formula  space group  theory  perceptual lightness L*
Nb2SbBi  R3m  ML-r2SCAN  77
Ca4SiSe  P63/mcm, No. 193  ML-r2SCAN  65
Cu2PdLa2  C2/c, No. 15  ML-r2SCAN  77
Bi3CoHfBa  Pmma, No. 51  ML-r2SCAN+rVV10  74
Pt17Al3Ca2Li6O  C2, No. 5  ML-r2SCAN  80
Pt4HfSc  C2/m, No. 12  ML-r2SCAN  75
Y2In3Al3  Pmmm  ML-r2SCAN  87
Sr2Ga10SiRu5  P4mm, No. 99  ML-r2SCAN  75